These calculated values have been blurred a little, so none is exact

Compound, Symmetry, System, Theory, Remark, Result
sapphire (Al2O3), -, Ge_Al-Si_Al pair, approximate HSE06, -, +2/0 thermodynamic level (from VBM) 5.17 eV
AlAs, F-43m, "migration of interstitial hydrogen, zinc-blende, charge -1", approximate HSE06, -, migration barrier (in all three dimensions) 1.17 eV
α-quartz SiO2, -, Hf on Si's site next to S on O's site, approximate HSE06, some electrons of Hf_Si–S_O(-2) may be the host's own; the host may rearrange around Hf_Si–S_O(-2), binding energy (positive if they attract) (Hf_Si(-1) + S_O(0) + e⁻ → Hf_Si–S_O(-2)) 1.7 eV
monoclinic ZrO2, -, substitutional La on the Zr site with La on the Zr sublattice as its nearest neighbour, approximate HSE06, -, binding energy at E_F = mid-gap 0.01 eV
beta-Si3N4, -, Al replacing a Si atom next to Hf replacing a Si atom, approximate HSE06, -, binding energy (positive if they attract) (Al_Si(0) + Hf_Si(0) → Al_Si–Hf_Si(0)) 0.19 eV
β-Ga2O3, -, first-neighbour pair formed by the Be_Ga substitutional defect and a vacancy on the Ga sublattice, approximate HSE06, Be_Ga–v_Ga(+1) can rearrange into a lower defect; a lower state of Be_Ga–v_Ga(+1) may be missing; Be_Ga–v_Ga can rearrange into a lower defect; v_Ga(+1) can rearrange into a lower defect; the host may rearrange around v_Ga(+1); v_Ga can rearrange into a lower defect, complex binding energy for total charge +1 0.62 eV
bixbyite In2O3, Ia-3, Ga_In-H_i complex, approximate HSE06, -, pair binding energy for a Fermi level at mid-gap 0.5 eV
HfSiO4, I41/amd, missing Hf atom, approximate HSE06, v_Hf(-4) may not be converged, transition level above valence band (-2/-4) 2.79 eV
4H-SiC, -, C at an interstitial site immediately neighbouring an extra C atom between lattice sites, approximate HSE06, -, energy of the +1/0 transition above the valence band top 0.79 eV
wurtzite ZnO, -, V_O defect immediately neighbouring the V_O defect, approximate HSE06, -, location of ε(+2/0) above the valence band edge 1.55 eV
InGaZnO4, P2/m, "interstitial O atom adjacent to a single Sn atom replacing In, an ordered alloy", approximate HSE06, -, neutral complex dissociation energy 0.51 eV
ferroelectric orthorhombic HfO2, -, Mg substituting for Hf directly beside substitutional Ti on the Hf site, approximate HSE06, the host may rearrange around Mg_Hf–Ti_Hf(+1); a lower state of Mg_Hf–Ti_Hf(+1) may be missing; the host may rearrange around Mg_Hf(+1), energy released by the reaction Mg_Hf(+1) + Ti_Hf(0) → Mg_Hf–Ti_Hf(+1) 1.07 eV
rutile SnO2, P42/mnm, one Zn atom in place of a host Sn atom and a single Ga atom replacing Sn side by side, approximate HSE06, the host may rearrange around Ga_Sn–Zn_Sn(0), defect-pair binding energy for Ga_Sn(0) + Zn_Sn(0) → Ga_Sn–Zn_Sn(0) 1.54 eV
"Hf0.5Zr0.5O2 in hafnia's polar orthorhombic form, with Hf and Zr in alternate (001) planes", -, +1 state of Na in interstitial configuration, approximate r2SCAN, -, migration enthalpy (along [1 0 0]) 2.71 eV
cubic Sc2O3, Ia-3, Zr_Sc-V_O complex, approximate HSE06, -, "complex binding energy, Zr_Sc(0) + v_O(0) → Zr_Sc–v_O(0) 0.67 eV"
zinc-blende GaP, -, nearest-neighbor pair of S on the P site and N substituting for P, approximate HSE06, -, defect-pair binding energy for N_P(0) + S_P(+1) → N_P–S_P(+1) -0.47 eV
diamond, -, nitrogen substituting for carbon beside aluminum substituting for carbon, approximate HSE06, -, ε(-1/-2) above the valence band maximum 5.15 eV
GeO2, P3121, "Cl(i) in the +1 charge state, α-quartz", approximate r2SCAN, -, migration barrier (along [0 0 1]) 1.28 eV
silicon, -, N_i-N_i complex, approximate HSE06, -, binding energy when E_F lies at the conduction band's bottom 3.13 eV
wurtzite GaN, P63mc, 1NN complex of substitutional Mn on the Ga site with Si on the Ga sublattice, approximate HSE06, -, binding energy (positive if they attract) (between neutral defects) 1.6 eV
2H-MoS2, P63/mmc, F on S's site next to N on S's site, approximate HSE06, -, "0/-1 level, VBM-referenced 1.19 eV"
AlN, -, "+2 state of C_N with a neighbouring V_N, wurtzite", approximate r2SCAN, -, migration barrier (within the (0 0 1) plane) 3.47 eV
zinc-blende GaAs, -, S-on-As substitution in the first coordination shell of substitutional Mg on the Ga site, approximate HSE06, -, binding energy for Mg_Ga(-1) + S_As(+1) → Mg_Ga–S_As(0) 1.22 eV
zinc-blende InP, -, As substituting for In, approximate HSE06, -, thermodynamic +1/0 level above the valence band 0.69 eV